cubic zirconium(IV) pyrophosphate (No. 205)
functional: ML-r²SCAN shifted to the HSE06 gap
589 nm refractive index: 1.6

H19C20IO3 (No. 64)
functional: ML-r²SCAN+rVV10 shifted to the HSE06 gap
589 nm refractive index: 1.9